Estimates for ideal, clean interfaces

[ML-estimated r2SCAN+rVV10] R-3m RbLuS2(0001) on I4/mmm Ca4Bi2O(001): work of interfacial separation = 0.17 J m-2
[ML-estimated r2SCAN+rVV10] I4/mmm Ba4Sb2O(101) on R-3m RbSmS2(10-14): work of interfacial separation = 0.62 J m-2
[ML-estimated r2SCAN+rVV10] film of hexagonal cadmium selenide (11-20) on copper gallium diselenide (101): work of interfacial separation = 0.44 J m-2
[ML-estimated r2SCAN+rVV10] Pbcn FeAl3Si2(100) on Pnma TlF3(010) (remark: this method failed a lab check: work of separation): work of interfacial separation = 4.39 J m-2